Surrogate-model predictions

[estimated DFT-HSE06] alpha-Al2O3 (space group R-3c), Y on Al's site next to Zr on Al's site (remark: shallow levels aren't counted): (+/0) CTL above the VBM = 5.96 eV
[estimated DFT-HSE06] Cu2O (space group Pn-3m), F on O's site next to Zn on Cu's site (remark: shallow levels aren't counted): (2+/0) CTL above the VBM = 0.19 eV
[estimated DFT-HSE06] cubic Y2O3, Be–P complex (Be_{Y}–P_{Y}): complex binding energy for (Be_{Y}–P_{Y})^{•} from Be_{Y}′ + P_{Y}^{••} (energy cost of separating the pair) = 1.25 eV
[estimated DFT-HSE06] rutile TiO2 (space group P42/mnm), P on Ti's site next to W on Ti's site (remark: shallow levels aren't counted): (2+/+) CTL above the VBM = 3 eV
[estimated DFT-HSE06] HfZrO4 (space group Pc), Ta migration by the interstitial mechanism, ordered ferroelectric, charge +2: migration barrier = 2.38 eV
[ML-estimated DFT-HSE06] bixbyite In2O3 (space group Ia-3), Ge–Mn complex (Ge_{In}–Mn_{i}) (remark: shallow levels aren't counted): (3+/2+) CTL above the VBM = 1.62 eV
[surrogate DFT-HSE06] zinc blende GaAs (space group F-43m), Li–Si complex (Li_{Ga}–Si_{As}): complex binding energy for neutral defects (energy cost of separating the pair) = 0.67 eV
[ML-predicted DFT-HSE06] InGaZnO4 (space group P2/m), B on Ga's site next to interstitial O, an ordered alloy: complex binding energy for (B_{Ga}–O_{i})^{••} from B_{Ga}^{•} + O_{i}^{•} (energy cost of separating the pair) = 0.89 eV
[estimated DFT-HSE06] 2H-WS2 (space group P63/mmc), La on W's site next to a vacancy of W: complex binding energy for Fermi level at the conduction band minimum (energy cost of separating the pair) = 0.49 eV
[estimated DFT-HSE06] A-type La2O3, Sr–Li complex (Sr_{La}–Li_{i}): complex binding energy for (Sr_{La}–Li_{i})′′ from Sr_{La}′ + Li_{i}′ (energy cost of separating the pair) = 0.03 eV
[ML-DFT-r2SCAN] Si (space group Fd-3m), Sb migration by the interstitial mechanism, diamond-cubic, charge -1: migration barrier = 0.81 eV
[ML-estimated DFT-HSE06] CuAu-I ordered InGaAs2 (space group P-4m2), Li on Ga's site next to Re on Ga's site, an ordered alloy: complex binding energy for neutral defects (energy cost of separating the pair) = 1.49 eV
[ML-estimated DFT-r2SCAN] AlAs (space group F-43m), S interstitial migration, zinc-blende, neutral charge state: migration barrier = 1.06 eV
[ML-predicted DFT-HSE06] α-quartz GeO2, Sc–Ti complex (Sc_{Ge}–Ti_{Ge}): complex binding energy for neutral defects (energy cost of separating the pair) = 0.38 eV
[estimated DFT-HSE06] monoclinic ZrO2 (space group P21/c), Be on Zr's site next to Sn on Zr's site: complex binding energy for (Be_{Zr}–Sn_{Zr})^{×} from Be_{Zr}^{×} + Sn_{Zr}^{×} (energy cost of separating the pair) = 0.43 eV
[ML-DFT-HSE06] wurtzite BeO (space group P63mc), Ga–Cu complex (Ga_{O}–Cu_{i}) (remark: shallow levels aren't counted): (6+/5+) CTL above the VBM = 0.2 eV